Estimates for ideal, clean interfaces

| crystal | theory | remark | work of interfacial separation [J/m2] |
|---|---|---|---|
| I4/mmm NbPd3(001) on top of R-3c NaNO3(11-20) | ML-estimated r2SCAN+rVV10 | this method failed a lab check: work of separation | 1.2 |